Output of a DFT surrogate for possibly hypothetical materials.

ML-r2SCAN run on Li3Tm3Cu6Bi4As2 (R-3m, rhombohedral) finished: formation energy = -0.55 eV per atom
ML-r2SCAN run on intermetallic Sc2CoPdIn4 (Amm2, orthorhombic) finished: formation energy = -0.43 eV per atom
ML-r2SCAN run on intermetallic Mg3Zn2InPd6 (P31m, trigonal) finished: formation energy = -0.62 eV per atom
ML-r2SCAN run on MgGaCr2O5 (C2/m) finished: formation energy = -2.37 eV per atom